Estimated by a model fitted to DFT

P4/mmm MnPd(110) on Pnma FeB(110) | ML-r2SCAN+rVV10 | work of separation (WoS) 3.3 J m-2
CaTiO3(100)–Ni(111) interface | ML-r2SCAN+rVV10 (remark: this method failed a lab check: a work of adhesion's change between two substrates) | interfacial cleavage energy 1.3 J m-2
P-3m1 Sb2Te(0001)/Pm-3n Nb3Au(111) | ML-r2SCAN+rVV10 | work of separation (WoS) 2.5 J m-2
I4/mmm NbPd3(101) on Cmcm FeAl6(111) | ML-r2SCAN+rVV10 | work of separation (WoS) 3.9 J m-2